compound	space group	theory	result
Ba3CuBiO13	P-3m1	ML-DFT (r2SCAN)	E_b (electron polaron) 189 meV
Ba4Se2ITl	P2/m	ML-r²SCAN+rVV10	R at the reflectance dip 12 %
ZnGa2O6	Cc	ML-r²SCAN+U	volume 11 Å³/atom
Y-Zr-In-Bi compound Y13Zr3In2Bi10	R-3m	ML-r²SCAN+rVV10	Young's modulus 93 GPa
Na2I3O8(IO3)	P63	ML-DFT (r2SCAN)	m_n* parallel to the (001) plane 1.7 m0
Sr4Ca6Zr5Cu6Ni9	P63/mmc	ML-DFT (r2SCAN)	cohesive energy (E_coh) 3.9 eV/atom
Cu8HfGa7O16	P1	ML-DFT (r2SCAN)	largest atom-resolved magnetic moment 0.32 μB
Mg-Ni-Pd-Al compound MgNiPdAl	F-43m	ML-DFT (r2SCAN)	Pugh's ratio B/G 3.1